Properties predicted by machine learning for real and hypothetical materials (not simulated directly):

Q: What does ML-r2SCAN give for CdCu2SiTe2S2 (#42)?
A: The CBM effective mass is 0.22 mₑ.

Q: What does ML-r2SCAN give for Na6SiNi3Sn2O12 (#10)?
A: The incompressibility is 123 GPa.